Formula	Space group	Method	Result
Rb2CrO4	Pnma	ML-r²SCAN	formation energy -2.15 eV/atom
cobalt in platinum at 700 K	-	ML-r²SCAN	free energy of segregation to grain boundaries 0.05 eV
Tl3Sr2PaS6	C2/m	ML-r²SCAN+rVV10	shear modulus 20.4 GPa
SrRu2Ge2	I4/mmm	ML-r²SCAN	resistivity at 300 K 26.9 μΩ cm